Neural-network predictions for real and hypothetical materials (not calculations):

NaTaO3/BaxPb1−xHfO3 (x = 0.5) heterostructure, (001) orientation, at the in-plane lattice constant of La0.5Bi0.5Al0.25Sc0.75O3; an ML model of a dielectric-dependent hybrid with spin–orbit coupling (remark: this method failed a lab check); VBM of NaTaO3 relative to Ba0.5Pb0.5HfO3 -0.75 eV
PbSnO3/Ba0.5Ca0.5Hf0.5Ti0.5O3 heterostructure, (001) orientation, at the in-plane lattice constant of BaSnO3; an ML model of a dielectric-dependent hybrid with spin–orbit coupling (remark: this method failed a lab check); VBM of PbSnO3 relative to Ba0.5Ca0.5Hf0.5Ti0.5O3 0.58 eV
LaAl0.75Sc0.25O3/AgNbO3 on AgTa0.25Nb0.75O3(001); an ML model of a dielectric-dependent hybrid with spin–orbit coupling (remark: this method failed a lab check); VBM of LaAl0.75Sc0.25O3 relative to AgNbO3 -0.84 eV
KTaS3/YScO3 heterostructure, (001) orientation, at the in-plane lattice constant of KTa0.25Nb0.75O3; an ML model of a dielectric-dependent hybrid with spin–orbit coupling (remark: this method failed a lab check); VBM of KTaS3 relative to YScO3 -0.02 eV
β-AlInxGa1−xO3 (x = 0.5)/β-(AlxIn1−x)2O3 (x = 0.75) heterostructure, (001) orientation, at the in-plane lattice constant of β-Al0.5Ga1.5O3; an ML model of a dielectric-dependent hybrid with spin–orbit coupling (remark: this method failed a lab check); VBM of β-AlIn0.5Ga0.5O3 relative to β-Al1.5In0.5O3 0.30 eV
β-(InxGa1−x)2O3 (x = 0.25)/β-Al0.5In0.25Ga1.25O3 heterostructure, (001) orientation, at the in-plane lattice constant of β-In0.5Ga1.5O3; an ML model of a dielectric-dependent hybrid with spin–orbit coupling (remark: this method failed a lab check); VBM of β-In0.5Ga1.5O3 relative to β-Al0.5In0.25Ga1.25O3 -0.05 eV
β-AlIn0.25Ga0.75O3/β-Al0.25In0.25Ga1.5O3 on β-AlIn0.25Ga0.75O3(−201); an ML model of a dielectric-dependent hybrid with spin–orbit coupling (remark: this method failed a lab check); VBM of β-AlIn0.25Ga0.75O3 relative to β-Al0.25In0.25Ga1.5O3 -0.19 eV
CaSnxTi1−xO3 (x = 0.5)/LaxY1−xScO3 (x = 0.5) heterostructure, (001) orientation, at the in-plane lattice constant of Ca0.5Pb0.5Sn0.5Ti0.5O3; an ML model of a dielectric-dependent hybrid with spin–orbit coupling (remark: this method failed a lab check); VBM of CaSn0.5Ti0.5O3 relative to La0.5Y0.5ScO3 -0.47 eV
PbZrO3/PbSnO3 heterostructure, (001) orientation, at the in-plane lattice constant of KNbO3; an ML model of a dielectric-dependent hybrid with spin–orbit coupling (remark: this method failed a lab check); VBM of PbZrO3 relative to PbSnO3 0.35 eV
PbTiO3/AgNbO3 heterostructure, (001) orientation, at the in-plane lattice constant of LaAlO3; an ML model of a dielectric-dependent hybrid with spin–orbit coupling (remark: this method failed a lab check); VBM of PbTiO3 relative to AgNbO3 0.25 eV
KTaxNb1−xO3 (x = 0.5)/SrZrO3 heterostructure, (001) orientation, at the in-plane lattice constant of Y0.5Bi0.5Al0.25Sc0.75O3; an ML model of a dielectric-dependent hybrid with spin–orbit coupling (remark: this method failed a lab check); VBM of KTa0.5Nb0.5O3 relative to SrZrO3 0.33 eV
SrSnO3/LaAlxLu1−xO3 (x = 0.25) heterostructure, (001) orientation, at the in-plane lattice constant of AgNbO3; an ML model of a dielectric-dependent hybrid with spin–orbit coupling (remark: this method failed a lab check); VBM of SrSnO3 relative to LaAl0.25Lu0.75O3 -1.34 eV